Rough figures, taken from calculations and perturbed at random.

As for the ZnS₀.₆₂₅Se₀.₁₂₅Te₀.₂₅–Mg₀.₈₁₂₅Zn₀.₁₈₇₅S heterointerface, pseudomorphic on GaAs(001), the valence band lineup (ZnS₀.₆₂₅Se₀.₁₂₅Te₀.₂₅ measured from Zn₀.₁₈₇₅Mg₀.₈₁₂₅S) with approximate HSE06 with spin–orbit coupling comes out at about 1.69 eV.
For a palladium silicide (101̄0) contact on beryllium fluoride (101̄1) (remark: this method failed a lab check: a barrier's change between two metals on one substrate), the approximate r2SCAN+rVV10 with HSE06 band edges electron Schottky barrier is about 3.84 eV.
The Em (3D) that approximate DFT-r2SCAN assigns to diffusion of the Al_{Ag}-Va_{Ag} complex in metallic silver is 0.58 eV.
Turning to a Si–Ge defect pair (Si_{La}–Ge_{La}) in A-lanthanum(III) oxide (remark: some electrons of Ge_La–Si_La(-4) may be the host's own; Ge_La–Si_La(-4) may not be converged; the host may rearrange around Ge_La–Si_La(-4)), the approximate DFT-HSE06 metastable (-3/-4) transition level below the conduction band amounts to 1.08 eV.
The value we adopt for the approximate HSE06 with spin–orbit coupling valence band lineup (In₀.₀₆₂₅Al₀.₀₆₂₅Ga₀.₈₇₅N measured from In₀.₁₈₇₅Al₀.₈₁₂₅N) of In0.0625Al0.0625Ga0.875N/In0.1875Al0.8125N on GaN(0001) (remark: this method failed a lab check: barrier for holes) is 0.08 eV.
If you need the Em (3D) for Taᵢ migration in rhombohedral lanthanum aluminum oxide (R3̄c, q=+5) (remark: In r2SCAN a form with the displaced host atom further from the guest, or the host further rearranged, lies up to 0.7 eV below the lowest compact form), approximate DFT-HSE06 gives about 4.14 eV.
The table lists the approximate DFT-r2SCAN shift in band alignment of Si₀.₇₅Ge₀.₂₅ with respect to silicon for interfacial O_i in Si₀.₇₅Ge₀.₂₅/Si(110) (0.6×10¹⁴/cm²) (remark: the alloy is an ordered stand-in) as about 0.0 eV.
The approximate r2SCAN+rVV10 value of the work of separation (WoS) for P-4m2 InGaP2(100) [zincblende (110)] on P-3m1 HfS2(0001) is about 0.45 J m-2.
The approximate DFT-r2SCAN functional places the upper limit on E_mig for 3D diffusion for Taᵢ migration in aluminium nitride (q=+2, unpaired electrons: 1) at about 1.0 eV.
When Ca(OH)2 on PtTeS (remark: unreliable, as it has next to no gap) is treated with approximate r2SCAN+rVV10 with HSE06 band edges, the conduction band lineup (Ca(OH)₂ measured from PtTeS) is about 4.33 eV.
At the approximate DFT-HSE06 level, the (-2/-3) triple acceptor level below the conduction band for a vacancy–F defect pair (Va_{N}–F_{O}) in disilicon dinitride oxide (Cmc2₁) (remark: F_O–v_N can rearrange into a lower defect; at or just beyond a band edge in HSE06) is 0.02 eV.
Method: approximate DFT-HSE06; property: pair binding energy (positive means attraction) for neutral defects; structure: a Sn–Mg defect pair (Sn_{Ga}–Mg_{Ga}) in β-gallia; value: 4.50 eV.
As for Si on In's site next to a vacancy of In in bixbyite In2O3 (Ia-3), the pair binding energy (positive means attraction) for Si_{In}⁺¹ + Va_{In}⁻³ -> (Si_{In}-Va_{In})⁻² with approximate DFT-HSE06 comes out at 1.8 eV.
Method: approximate r2SCAN+rVV10; property: unrelaxed interfacial cleavage energy; structure: the cobalt(0001)–single-layer MoSSe (Se side down) interface; value: about 1.16 J m-2.
For interstitial H at the In₀.₂₅Ga₀.₇₅N/GaN(0001) interface (0.95×10¹⁴/cm²), we find the approximate DFT-r2SCAN E_seg (relative to bulk GaN) to be about -0.56 eV.
The approximate DFT-r2SCAN result for the pair binding energy (positive means attraction) for B_{Ga}⁰ + Mn_{Ga}⁺¹ -> (B_{Ga}-Mn_{Ga})⁺¹ of B on Ga's site next to Mn on Ga's site in wurtzite GaN (P63mc) is about 0.2 eV.
Using approximate DFT-HSE06, we find that the pair binding energy (positive means attraction) for neutral defects for O on C's site next to interstitial H in 3C-SiC (F-43m) is about 2.6 eV.
